# Neural-network predictions for known or invented materials (not simulated directly)

Hf8Ta3Zn3Os6 intermetallic (space group Im-3m) by ML-BEEF-vdW => estimated E_gap 0.00 eV
HfIn21Ge6Pd7 (space group I4/mmm) by ML-r2SCAN => estimated E_gap 0.00 eV
VWSb2 (space group Pmc21) by ML-r2SCAN => estimated E_gap 0.00 eV
copper platinum silicide (CuPt3Si4) (space group Pm) by ML-r2SCAN => estimated E_gap 0.00 eV
Sr3Al2SnO9 (space group P-3m1) by ML-r2SCAN => estimated E_gap 0.00 eV
iridium vanadium oxide (IrV3O9) (space group C2/m) by ML-r²SCAN+U => estimated E_gap 0.47 eV
strontium lead titanium oxide (Sr11Pb4Ti10O35) (space group P1) by ML-r2SCAN => estimated E_gap 2.11 eV
magnesium molybdenum manganese oxide (Mg3Mo2Mn8O) (space group R-3m) by ML-r2SCAN => estimated E_gap 0.00 eV
Pt5Zn2Al (space group P-1) by ML-r2SCAN => estimated E_gap 0.00 eV
calcium lanthanum rhodium silicide (CaLa3Rh2Si6) (space group Amm2) by ML-r2SCAN => estimated E_gap 0.00 eV
Th16Cd4As6P2Se3O (space group P3) by ML-r²SCAN+rVV10 => estimated E_gap 0.00 eV
Nb4CoAs (space group Cmmm) by ML-r2SCAN => estimated E_gap 0.00 eV